Neural-network predictions for real and hypothetical materials.

| Formula | Symmetry | System | Method | Remark | Result |
|---|---|---|---|---|---|
| Au(110)/ML SnO | - | - | ML-r2SCAN+rVV10 with HSE06 band edges | this method failed a lab check | φBn 1.60 eV |
| melt-quenched amorphous B-N-C-H (27 at.% N, 22 at.% C and 13 at.% H, balance B, density 3.148 g/cm³) | - | - | ML-r2SCAN+rVV10 | a learned potential made the glass | energy of formation from the elements -0.19 eV/atom |
| VSe₂/ML ZrNCl | - | - | ML-r2SCAN+rVV10 | - | work per unit area to rigidly separate the interface 0.24 J/m² |
| BaAgAuGa2 | Imm2 | - | ML-r²SCAN | - | estimated band gap 0.00 eV |
| Y3Cu4C4 | Immm | (114) surface | ML-RPBE | - | Ead of N using RPBE -0.71 eV |
| CaGe₀.₅Zr₀.₅O₃/BaTiO₃ on a (001) SrTiO₃ substrate | - | - | an ML model of a dielectric-dependent hybrid + spin-orbit coupling | this method failed a lab check | valence band offset ΔEv (positive if lower in the second layer) -0.89 eV |
| Hf₁₂InPbGe₄C₆ | P-6 | - | ML-r²SCAN | - | bulk modulus 155 GPa |
| Pm-3m YZn(111)/R-3 BiI₃(01-12) Schottky contact | - | - | ML-r2SCAN+rVV10 with HSE06 band edges | this method failed a lab check | φBn 0.41 eV |
| K₂Rb₃Sm₅S₁₀ | P4bm | (100) face, from the bulk band edges | ML-HSE | 4f levels left out | ionization potential (IP) 4.97 eV |
| MgCuH₃O₃ | P2₁ | (001) face, from the bulk band edges | ML-r2SCAN+U | - | ionization potential (IP) 4.36 eV |
| melt-quenched amorphous Sn₀.₆₆Al₀.₁₅Zn₀.₁₄Hf₀.₀₅O₁.₇₈₅ | - | - | ML-r²SCAN | a learned potential made the glass | total dielectric constant (electronic + ionic) 14.2 |
| Ca₅Te₄Se | P3m1 | - | ML-r2SCAN and r2SCAN+rVV10 | - | low-frequency dielectric constant 7.4 |
| Y2SiO5 | Cmc21 | - | ML-r2SCAN+rVV10 | - | estimated band gap 5.13 eV |
| R-3m KPrTe2(0001) on P63/mmc WSe2(0001) | - | - | ML-r2SCAN+rVV10 with HSE06 band edges | 4f levels left out | valence band offset ΔEv (positive if lower in the substrate) 1.34 eV |
| Ga₀.₅₆₂₅In₀.₄₃₇₅P/In₀.₇₅Ga₀.₂₅P₀.₇₅Sb₀.₂₅ on a (001) GaAs substrate | - | - | ML-HSE06 + spin-orbit coupling | this method failed a lab check | conduction band offset ΔEc (positive if lower in the first layer) -0.31 eV |
| silicon monoselenide | C2 | - | ML-r²SCAN | - | bulk modulus 20.4 GPa |